A fitted model's guesses for possibly hypothetical materials (not simulated directly).

Q: What does ML-r2SCAN and r2SCAN+rVV10 give for KGdTeSe (R3m)?
A: The low-frequency dielectric constant is 12.0.

Task: estimate the ML-r2SCANh result for Sr6Nd3Ta2SbO18 (Imm2).
Answer: low-frequency dielectric constant 24.6

Task: estimate the ML-r2SCANh result for chalcopyrite MgSiSb2.
Answer: low-frequency dielectric constant 11.8

Q: What does ML-r²SCAN give for NdBiO3 (P213)?
A: The low-frequency dielectric constant is 17.0.

Q: What does ML-r2SCAN and r2SCAN+rVV10 give for La3BiO7 (P4/n)?
A: The low-frequency dielectric constant is 20.6.

Q: What does ML-r2SCANh give for Zn3HfTi2N6 (Cc)?
A: The low-frequency dielectric constant is 17.6.

Q: What does ML-r²SCAN give for KCaTa2O6F (Immm)?
A: The low-frequency dielectric constant is 25.8.

Q: What does ML-r2SCAN and r2SCAN+rVV10 give for K3Rb2InGeBi2As2 (Ibam)?
A: The low-frequency dielectric constant is 12.8.